At the ML-r2SCAN level, the a-ZrO₂/Co₃Mn interface (remark: a learned potential made the glass) shows a work per unit area to separate the interface without relaxation of 2.1 J/m2.
According to ML-r2SCAN, the a-HfO₂/crystalline TaAlN₂ interface (remark: a learned potential made the glass) has a work per unit area to separate the interface without relaxation of 2.6 J/m2.
According to ML-r2SCAN, the a-HfO₂/crystalline W₃Mg interface, interfacial oxygen 7 nm⁻² (remark: a learned potential made the glass) has a work per unit area to separate the interface without relaxation of 3.2 J/m2.
At the ML-r2SCAN level, the a-ZrO₂/crystalline Zr₃TiC₄ interface (remark: a learned potential made the glass) shows a work per unit area to separate the interface without relaxation of 2.4 J/m2.
At the ML-r2SCAN level, the a-HfSiO₄/ReSi interface (remark: a learned potential made the glass) shows a work per unit area to separate the interface without relaxation of 0.8 J/m2.
At the ML-r2SCAN level, the a-HfO₂/crystalline TaZr interface (remark: a learned potential made the glass) shows a work per unit area to separate the interface without relaxation of 3.6 J/m2.
According to ML-r2SCAN, the a-HfO₂/W₃Tl interface (remark: a learned potential made the glass) has a work per unit area to separate the interface without relaxation of 0.8 J/m2.
At the ML-r2SCAN level, the a-Al₂O₃/largely disordered Ni₃Re interface (remark: a learned potential made the glass) shows a work per unit area to separate the interface without relaxation of 1.9 J/m2.
According to ML-r2SCAN, the a-SiO₂/Ir₃Tc interface (remark: a learned potential made the glass) has a work per unit area to separate the interface without relaxation of 0.8 J/m2.
According to ML-r2SCAN, the a-HfO₂/BaSi interface, interfacial oxygen 2 nm⁻² (remark: a learned potential made the glass) has a work per unit area to separate the interface without relaxation of 2.5 J/m2.
According to ML-r2SCAN, the a-HfO₂/AgSn interface, interfacial oxygen 7 nm⁻² (remark: a learned potential made the glass) has a work per unit area to separate the interface without relaxation of 2.9 J/m2.
According to ML-r2SCAN, the a-SiO₂/Ru₃Tc interface (remark: a learned potential made the glass) has a work per unit area to separate the interface without relaxation of 1.0 J/m2.
At the ML-r2SCAN level, the a-Al₂O₃/Cr₃Ti interface (remark: a learned potential made the glass) shows a work per unit area to separate the interface without relaxation of 3.0 J/m2.
At the ML-r2SCAN level, largely disordered Ir3La on amorphous Al2O3 (remark: a learned potential made the glass) shows a work per unit area to separate the interface without relaxation of 2.8 J/m2.
According to ML-r2SCAN, the a-Al₂O₃/crystalline Sr₃Ta interface, interfacial oxygen 2 nm⁻² (remark: a learned potential made the glass) has a work per unit area to separate the interface without relaxation of 2.9 J/m2.
At the ML-r2SCAN level, the a-ZrO₂/LuSn interface, interfacial oxygen 4.5 nm⁻² (remark: a learned potential made the glass) shows a work per unit area to separate the interface without relaxation of 4.1 J/m2.
According to ML-r2SCAN, the a-ZrO₂/crystalline TaWN₂ interface, interfacial oxygen 4.5 nm⁻² (remark: a learned potential made the glass) has a work per unit area to separate the interface without relaxation of 4.5 J/m2.
According to ML-r2SCAN, the a-HfO₂/crystalline Ti₃ZrC₄ interface, interfacial oxygen 7 nm⁻² (remark: a learned potential made the glass) has a work per unit area to separate the interface without relaxation of 3.2 J/m2.
At the ML-r2SCAN level, the a-Al₂O₃/PdRh interface (remark: a learned potential made the glass) shows a work per unit area to separate the interface without relaxation of 1.1 J/m2.
According to ML-r2SCAN, the a-Al₂O₃/Ru₃Zr interface, interfacial oxygen 4.5 nm⁻² (remark: a learned potential made the glass) has a work per unit area to separate the interface without relaxation of 2.9 J/m2.
According to ML-r2SCAN, the a-Al₂O₃/largely disordered NiPb interface, interfacial oxygen 7 nm⁻² (remark: a learned potential made the glass) has a work per unit area to separate the interface without relaxation of 1.7 J/m2.
At the ML-r2SCAN level, the a-Al₂O₃/crystalline BiSc interface (remark: a learned potential made the glass) shows a work per unit area to separate the interface without relaxation of 1.7 J/m2.
At the ML-r2SCAN level, the a-HfSiO₄/TaY interface (remark: a learned potential made the glass) shows a work per unit area to separate the interface without relaxation of 2.8 J/m2.
According to ML-r2SCAN, the a-HfO₂/crystalline HfRe interface, interfacial oxygen 4.5 nm⁻² (remark: a learned potential made the glass) has a work per unit area to separate the interface without relaxation of 4.1 J/m2.
According to ML-r2SCAN, the a-Al₂O₃/FeRu interface (remark: a learned potential made the glass) has a work per unit area to separate the interface without relaxation of 1.6 J/m2.
According to ML-r2SCAN, the a-ZrO₂/crystalline MoNbN₂ interface (remark: a learned potential made the glass) has a work per unit area to separate the interface without relaxation of 2.3 J/m2.
At the ML-r2SCAN level, the a-Al₂O₃/CuSi interface (remark: a learned potential made the glass) shows a work per unit area to separate the interface without relaxation of 1.2 J/m2.
According to ML-r2SCAN, largely disordered La3Rh on amorphous SiO2 (remark: a learned potential made the glass) has a work per unit area to separate the interface without relaxation of 3.2 J/m2.
At the ML-r2SCAN level, Ta on amorphous HfSiO4 (remark: a learned potential made the glass) shows a work per unit area to separate the interface without relaxation of 2.5 J/m2.
At the ML-r2SCAN level, Sb3V on amorphous Al2O3 (remark: a learned potential made the glass) shows a work per unit area to separate the interface without relaxation of 0.3 J/m2.
According to ML-r2SCAN, the a-HfO₂/largely disordered NiY interface (remark: a learned potential made the glass) has a work per unit area to separate the interface without relaxation of 3.9 J/m2.
According to ML-r2SCAN, the a-SiO₂/In₃Sn interface (remark: a learned potential made the glass) has a work per unit area to separate the interface without relaxation of 0.1 J/m2.